Values estimated by a neural network for real and hypothetical materials (not first-principles results)

Q: What does ML-HSE06 + spin-orbit coupling give for Mg₀.₅Hg₀.₅Se/Zn₀.₃₇₅Cd₀.₀₆₂₅Mg₀.₅₆₂₅Se₀.₈₁₂₅Te₀.₁₈₇₅, coherently strained to (110)-oriented InP (remark: this method failed a lab check)?
A: The conduction band lineup (Zn₀.₃₇₅Cd₀.₀₆₂₅Mg₀.₅₆₂₅Se₀.₈₁₂₅Te₀.₁₈₇₅ measured from Hg₀.₅Mg₀.₅Se) is 0.99 eV.

Task: estimate the ML-r2SCAN+U result for orthorhombic Zn₂CuF₆ (Pnnm, #58).
Answer: effective mass of electrons 29 mₑ

Q: What does ML-r2SCAN+rVV10 give for perovskite HfCaS₃ (013)?
A: The E_surf is 0.86 J/m².

Task: estimate the ML-r2SCAN+rVV10 result for ML WS₂/TaC(100).
Answer: ideal work of separation (unrelaxed) 0.65 J/m²